# Learned estimates of DFT results for materials that may not exist

We ran ML-r2SCAN on GeCaH₂Br₂ [P4mm] and found that its mean electron mass is 0.42 m_e.

We ran ML-r²SCAN+rVV10 with HSE06 band edges on the SnO2-terminated BaSnO₃(001) (cubic perovskite type)–Sn(100) interface and found that its electron barrier is -0.23 eV.

We ran ML-r2SCAN on BaCa₂N₂ [P-3m1] and found that its hole mass is 1.93 m_e.

We ran ML-r2SCAN on Pd6GaBi [P4/mmm] and found that its energy of formation is -0.36 eV/atom.

When Cu with Ca in solid solution (700 K) is calculated with ML-r2SCAN, the free energy of segregation to grain boundaries is -1.35 eV.

We ran ML-r2SCAN on amorphous S80Zr10Y10 oxynitride with 26% N (remark: a learned potential made the glass) and found that its predicted gap with tail states is 2.78 eV.

We ran ML-r²SCAN+U on La₆Zn₃SiGe₂O₁₈ [Cc] and found that its mean electron mass is 0.55 m_e.

When Rb2Pd3Te4 [Fmmm] is calculated with ML-r2SCAN, the mean electron mass is 0.56 m_e.

We ran ML-r2SCAN on Mg₄ZnCu₄Rh [R-3m] and found that its energy of formation is -0.20 eV/atom.

When Zr₂MgSn [Fm-3m] is calculated with ML-r2SCAN, the predicted band gap is 0.00 eV.

When Au2Ag [Immm] is calculated with ML-r2SCAN, the plasma frequency is 8.47 eV.

When a-Ti₀.₄₆Hf₀.₄₄Ge₀.₁O₂ is calculated with ML-r²SCAN with HSE06's shift (remark: a learned potential made the glass; this method failed a lab check), the predicted Tauc gap is 4.23 eV.

When Nb on Ti's site in TiAs2O7 [C2/c] is calculated with ML-r²SCAN with HSE06 band edges (remark: further charges may be stable), the transition level above valence band (+1/0) is 3.84 eV.

When MgZrN2 [R-3m] is calculated with ML-r²SCAN, without spin-orbit coupling, over all directions, the mean electron mass is 0.40 m_e.

We ran ML-r²SCAN+rVV10 with HSE06 band edges on CrCl₃(0001) (R-3) on top of PtGeSe(100) (Pca2₁), fit 3 and found that its valence offset (film less substrate) is -2.70 eV.

When WSb₂ (10-1) [C2/m] is calculated with ML-r2SCAN, the surface energy is 0.53 J/m2.

When amorphous zirconium oxynitride (N/(N+O) = 0.47) is calculated with ML-r²SCAN+rVV10 (remark: a learned potential made the glass), the Young's modulus is 151 GPa.

We ran ML-r²SCAN+rVV10 on Al(100) (Fm-3m) grown on InGaSb₂(100) (P-4m2) [zincblende (110)] (remark: this method failed a lab check) and found that its work of separation is 0.95 J/m².

We ran ML-r²SCAN+rVV10 on LaRh₂(111) (Fd-3m) grown on AlAs(110) (F-43m) (remark: this method failed a lab check) and found that its work of separation is 2.02 J/m².

We ran ML-r2SCAN on a-Ta₀.₆₁Al₀.₂₄Y₀.₀₉Ba₀.₀₆O₂.₀₈ (remark: a learned potential made the glass) and found that its static dielectric constant is 15.2.

When a V_S× center in Ho₃P₂S [Immm] (sulfur chemical potential at its upper limit) is calculated with ML-r²SCAN+rVV10, the defect formation energy is 5.15 eV.

We ran ML-r2SCAN on SbP₂O₇ (010) [Fdd2] and found that its ionization energy is 8.46 eV.

When the La-terminated La₂SiO₅(010) (X1 oxyorthosilicate type)–Pb(111) interface is calculated with ML-r²SCAN+rVV10 with HSE06 band edges, the electron barrier is 2.42 eV.

When ZnS(100) (F-43m) on top of SrMoO₄(101) (I4₁/a) is calculated with ML-r²SCAN+rVV10 with HSE06 band edges, the valence offset (film less substrate) is 2.61 eV.

When a-Al₀.₄₃Si₀.₄La₀.₁₁Bi₀.₀₆O₁.₇ is calculated with ML-r2SCAN (remark: a learned potential made the glass), the static dielectric constant is 8.5.

When a Te_N center in LiBeN [P2₁/c] is calculated with ML-HSE06 (remark: further charges may be stable), the transition level above valence band (0/-1) is 3.66 eV.

When S on Pb's site in Pb3As2S8 [R-3c] is calculated with ML-r²SCAN with HSE06 band edges (remark: further charges may be stable), the transition level above valence band (0/-1) is 1.25 eV.

When the Pb–Sb antisite pair in SrPb₂Sb₂ [R-3m] (charge: 0) is calculated with ML-r2SCAN, the energy to exchange two nearby atoms is 0.83 eV.

We ran ML-r²SCAN with HSE06 band edges on a N_O center in Y₃AlO₆ [Cmc2₁] (at the defect's most favorable μ limit) (remark: further charges may be stable) and found that its formation energy with Fermi level in mid gap is 1.27 eV.

We ran ML-r2SCAN on LaCoSi (011) [P2₁/c] and found that its work function is 2.53 eV.

We ran ML-r2SCAN on Li₂Pt (30-31) [P6/mmm] and found that its work function is 3.02 eV.

When AsCrF4 [C2/c] is calculated with ML-r²SCAN+U, the bulk modulus is 31.0 GPa.